Machine-learning estimates, not calculations

Crystal  Theory  Remark  Result
Fm-3m Pb(100) on Fd-3m HfW2(111)  ML-r²SCAN+rVV10  -  work of separation (WoS) 2.84 J/m^2
film of orthorhombic Al₄CO₄(110) on paraelectric BaAl₂O₄(101̄0)  ML-r²SCAN+rVV10  -  work of separation (WoS) 2.51 J/m^2
film of cubic Co₂MnGa(111) on tetragonal Ba₂Nb₅O₉(001)  ML-r²SCAN+rVV10  -  work of separation (WoS) 2.12 J/m^2
film of D022 NbGa₃(001) on Heusler Co₂MnSn(100)  ML-r²SCAN+rVV10  -  work of separation (WoS) 3.79 J/m^2
Pm-3m LaPd3(111) on P-31c Ti3O(0001)  ML-r²SCAN+rVV10  -  work of separation (WoS) 3.79 J/m^2
I-4 Ni3P(110) on Pn-3m Cu2O(110)  ML-r²SCAN+rVV10  this method failed a lab check: work of separation  work of separation (WoS) 2.06 J/m^2
Ce(001) on SrO(001) (rock salt structure)  ML-r²SCAN+rVV10  this method failed a lab check: a work of adhesion's change between two substrates  interfacial cleavage energy 1.1 J/m^2
Cmmm Ta5B6(111) on Pm-3m MgPd(110)  ML-r²SCAN+rVV10  -  work of separation (WoS) 2.91 J/m^2
film of monoclinic Nb₆C₅(111̄) on tetragonal CuAu(101)  ML-r²SCAN+rVV10  -  work of separation (WoS) 2.89 J/m^2
film of cubic V₃Ge(100) on A15 Nb₃Au(100)  ML-r²SCAN+rVV10  -  work of separation (WoS) 4.11 J/m^2
film of α2-Ti₃Al(101̄0) on TiO₂(100) (P4₂/mnm)  ML-r²SCAN+rVV10  this method failed a lab check: work of separation  work of separation (WoS) 3.35 J/m^2
P4/mmm TiAlN2(110) [rock salt (100)] on Ibam SiSe2(010)  ML-r²SCAN+rVV10  this method failed a lab check: work of separation  work of separation (WoS) 0.53 J/m^2
film of orthorhombic KO(110) on tetragonal ZnSnP₂(110)  ML-r²SCAN+rVV10  -  work of separation (WoS) 0.69 J/m^2
film of L12 NbIr₃(110) on tetragonal Zr₅Te₄(100)  ML-r²SCAN+rVV10  -  work of separation (WoS) 3.54 J/m^2
film of orthorhombic RuAs₂(101) on defect chalcopyrite ZnIn₂Te₄(001)  ML-r²SCAN+rVV10  -  work of separation (WoS) 1.28 J/m^2
film of B2 TiRe(111) on rock-salt NdTe(100)  ML-r²SCAN+rVV10  -  work of separation (WoS) 2.53 J/m^2